At the ML-r2SCAN+D3 level, Sb49Ge28Si12As11 glass (remark: a learned potential made the glass) shows a formation energy of 0.02 eV/atom.

According to ML-r2SCAN+rVV10 with HSE06 band edges, the cubic GaN(110)/BaHCl(001) interface has a valence offset (film less substrate) of 0.43 eV.